# Properties predicted by machine learning for materials that may not exist (not simulated directly)

At the ML-r²SCAN+rVV10 level, amorphous Zn40Sn30In30 oxide (remark: a learned potential made the glass) shows a mass density ρm of 6.42 g/cm³.
According to ML-r²SCAN+rVV10, amorphous Si90Zr10 oxynitride with 15% N (remark: a learned potential made the glass) has a mass density ρm of 2.63 g/cm³.
According to ML-r²SCAN+rVV10, Mg0.63Sr0.37O0.67N0.22 glass (remark: a learned potential made the glass) has a mass density ρm of 3.60 g/cm³.
According to ML-r²SCAN+rVV10, amorphous N69Y31 oxide (remark: a learned potential made the glass) has a mass density ρm of 3.99 g/cm³.
According to ML-r²SCAN+rVV10, Si0.81Ca0.19O0.54N0.85 glass (remark: a learned potential made the glass) has a mass density ρm of 2.86 g/cm³.
At the ML-r²SCAN+rVV10 level, SiO2-TiO2-GeO2 glass (24 mol% TiO2 and 23 mol% GeO2, balance SiO2) (remark: a learned potential made the glass) shows a mass density ρm of 2.80 g/cm³.
According to ML-r²SCAN+rVV10, Al2O3-ZrO2-HfO2-Y2O3 glass (35 mol% Al2O3, 19.6 mol% HfO2 and 4.9 mol% Y2O3, balance ZrO2) (remark: a learned potential made the glass) has a mass density ρm of 5.14 g/cm³.
According to ML-r²SCAN+rVV10, As44Te26Se21Sb9 glass (remark: a learned potential made the glass) has a mass density ρm of 5.11 g/cm³.
According to ML-r²SCAN+rVV10, Ta2O5-Al2O3 glass (26 mol% Al2O3, balance Ta2O5) (remark: a learned potential made the glass) has a mass density ρm of 6.70 g/cm³.
At the ML-r²SCAN+rVV10 level, SiO2-ZrO2-B2O3-Ta2O5 glass (27.2 mol% ZrO2, 4.9 mol% B2O3 and 3.8 mol% Ta2O5, balance SiO2) (remark: a learned potential made the glass) shows a mass density ρm of 3.29 g/cm³.
At the ML-r²SCAN+rVV10 level, amorphous La39Mg35Sr26 oxide (remark: a learned potential made the glass) shows a mass density ρm of 4.93 g/cm³.
According to ML-r²SCAN+rVV10, K39Se33Bi28 glass (remark: a learned potential made the glass) has a mass density ρm of 5.22 g/cm³.